In3AsSe6 in Cm, Se on In's site
functional: ML-r2SCAN with HSE06 band edges
remark: further charges may be stable
transition level ε(0/-1) measured from the VBM: 0.5 eV

Ag<sub>2</sub>InGaTe<sub>4</sub> in I-4, No. 82, gallium-site silicon (Si<sub>Ga</sub>)
functional: ML-HSE
remark: further charges may be stable
transition level ε(0/-1) measured from the VBM: 1.2 eV

Be<sub>2</sub>Si<sub>2</sub>AsP<sub>3</sub> in C2, No. 5, phosphorus-site carbon (C<sub>P</sub>)
functional: ML-r2SCAN with HSE06 band edges
remark: further charges may be stable
transition level ε(0/-1) measured from the VBM: 0.1 eV

SrMoO<sub>4</sub> in P2<sub>1</sub>/c, No. 14, hydrogen at an interstitial site (H<sub>i</sub>)
functional: ML-HSE
remark: further charges may be stable
transition level ε(0/-1) measured from the VBM: 5.0 eV

PbSnS2 in R-3m, Pb vacancy
functional: ML-HSE
remark: further charges may be stable
transition level ε(0/-1) measured from the VBM: 0.0 eV

Ba<sub>3</sub>(AsO<sub>4</sub>)<sub>2</sub> in R-3m, No. 166, oxygen-site fluorine (F<sub>O</sub>)
functional: ML-r2SCAN with HSE06 band edges
remark: further charges may be stable
transition level ε(0/-1) measured from the VBM: 3.6 eV

CaMg<sub>2</sub>N<sub>2</sub> in P-3m1, No. 164, nitrogen-site carbon (C<sub>N</sub>)
functional: ML-r2SCAN with HSE06 band edges
remark: further charges may be stable
transition level ε(0/-1) measured from the VBM: 1.4 eV

Mg<sub>2</sub>Sn<sub>2</sub>As<sub>3</sub>P in C2, No. 5, tin-site platinum (Pt<sub>Sn</sub>)
functional: ML-HSE
remark: further charges may be stable
transition level ε(0/-1) measured from the VBM: 1.0 eV

Ba7Zr(BO3)6 in R-3, Y on Ba's site
functional: ML-DD-RSH-CAM
remark: further charges may be stable
transition level ε(0/-1) measured from the VBM: 7.0 eV

GaSb in F-43m, No. 216, gallium-site aluminum (Al<sub>Ga</sub>)
functional: ML-r2SCAN+rVV10 with HSE06 band edges
remark: further charges may be stable
transition level ε(0/-1) measured from the VBM: 1.1 eV

KTcO<sub>4</sub> in I4<sub>1</sub>/a, No. 88, oxygen-site nitrogen (N<sub>O</sub>)
functional: ML-r2SCAN with HSE06 band edges
remark: further charges may be stable
transition level ε(0/-1) measured from the VBM: 3.1 eV

Ca<sub>4</sub>SiN<sub>4</sub> in P2<sub>1</sub>/c, No. 14, calcium-site lithium (Li<sub>Ca</sub>)
functional: ML-r2SCAN with HSE06 band edges
remark: further charges may be stable
transition level ε(0/-1) measured from the VBM: 0.7 eV

Ba3InSe4Br in I4/mcm, Sb on In's site
functional: ML-DD-RSH-CAM
remark: further charges may be stable
transition level ε(0/-1) measured from the VBM: 3.0 eV

Ba<sub>2</sub>MgBiSb in Cmc2<sub>1</sub>, No. 36, magnesium-site cobalt (Co<sub>Mg</sub>)
functional: ML-HSE
remark: further charges may be stable
transition level ε(0/-1) measured from the VBM: 0.8 eV

Ag<sub>3</sub>PSe<sub>4</sub> in Pmn2<sub>1</sub>, No. 31, selenium-site nitrogen (N<sub>Se</sub>)
functional: ML-HSE
remark: further charges may be stable
transition level ε(0/-1) measured from the VBM: 0.1 eV

Ca<sub>2</sub>Ga(CN<sub>2</sub>)<sub>2</sub>N in Pm, No. 6, nitrogen self-interstitial (N<sub>i</sub>)
functional: ML-HSE
remark: further charges may be stable
transition level ε(0/-1) measured from the VBM: 1.5 eV

Mg<sub>3</sub>MnVO<sub>5</sub> in Cm, No. 8, oxygen-site chlorine (Cl<sub>O</sub>)
functional: ML-HSE
remark: further charges may be stable
transition level ε(0/-1) measured from the VBM: 3.3 eV

Mg<sub>3</sub>Al<sub>2</sub>Si<sub>3</sub>O<sub>12</sub> in Ia-3d, No. 230, silicon-site boron (B<sub>Si</sub>)
functional: ML-HSE
remark: further charges may be stable
transition level ε(0/-1) measured from the VBM: 1.4 eV

Mg<sub>2</sub>TiO<sub>4</sub> in P4<sub>1</sub>22, No. 91, titanium-site tantalum (Ta<sub>Ti</sub>)
functional: ML-r2SCAN with HSE06 band edges
remark: further charges may be stable
transition level ε(0/-1) measured from the VBM: 5.0 eV

WS<sub>2</sub> in P6<sub>3</sub>/mmc, No. 194, sulfur-site arsenic (As<sub>S</sub>)
functional: ML-HSE
remark: further charges may be stable
transition level ε(0/-1) measured from the VBM: 0.1 eV

chalcopyrite CuAlTe<sub>2</sub>, aluminum-site magnesium (Mg<sub>Al</sub>)
functional: ML-HSE
remark: further charges may be stable
transition level ε(0/-1) measured from the VBM: 0.0 eV

C<sub>12</sub>H<sub>10</sub>MgO<sub>5</sub>S in C2/c, No. 15, oxygen-site nitrogen (N<sub>O</sub>)
functional: ML-r2SCAN+rVV10 with HSE06 band edges
remark: further charges may be stable
transition level ε(0/-1) measured from the VBM: 1.9 eV

YBO<sub>2</sub>Se in Cmc2<sub>1</sub>, No. 36, boron-site beryllium (Be<sub>B</sub>)
functional: ML-HSE
remark: further charges may be stable
transition level ε(0/-1) measured from the VBM: 0.1 eV

CaCuAs in P6<sub>3</sub>/mmc, No. 194, copper-site palladium (Pd<sub>Cu</sub>)
functional: ML-r2SCAN with HSE06 band edges
remark: further charges may be stable
transition level ε(0/-1) measured from the VBM: 0.0 eV

Ba(BF<sub>4</sub>)F in Amm2, No. 38, boron-site vacancy (V<sub>B</sub>)
functional: ML-HSE
remark: further charges may be stable
transition level ε(0/-1) measured from the VBM: 3.2 eV

Er<sub>3</sub>CuSnS<sub>7</sub> in P6<sub>3</sub>, No. 173, tin-site vanadium
functional: ML-HSE
remark: further charges may be stable; 4f levels left out
transition level ε(0/-1) measured from the VBM: 0.9 eV

BeXeF<sub>2</sub> in C222<sub>1</sub>, No. 20, beryllium-site magnesium (Mg<sub>Be</sub>)
functional: ML-r2SCAN with HSE06 band edges
remark: further charges may be stable
transition level ε(0/-1) measured from the VBM: 5.7 eV

BaCaGe in Pnma, Rb on Ba's site
functional: ML-DD-RSH-CAM
remark: further charges may be stable
transition level ε(0/-1) measured from the VBM: 0.0 eV

As<sub>4</sub>S<sub>4</sub> in I-42m, No. 121, arsenic-site oxygen (O<sub>As</sub>)
functional: ML-DD-RSH-CAM
remark: further charges may be stable
transition level ε(0/-1) measured from the VBM: 1.3 eV

MgBeSi<sub>2</sub>As<sub>4</sub> in Ibam, No. 72, magnesium-site lithium (Li<sub>Mg</sub>)
functional: ML-HSE
remark: further charges may be stable
transition level ε(0/-1) measured from the VBM: 0.1 eV

AgAlSeS in Cc, No. 9, aluminum-site nickel (Ni<sub>Al</sub>)
functional: ML-HSE
remark: further charges may be stable
transition level ε(0/-1) measured from the VBM: 0.6 eV

K<sub>2</sub>CdO<sub>2</sub> in Pbcn, No. 60, cadmium-site lithium (Li<sub>Cd</sub>)
functional: ML-r2SCAN with HSE06 band edges
remark: further charges may be stable
transition level ε(0/-1) measured from the VBM: 1.4 eV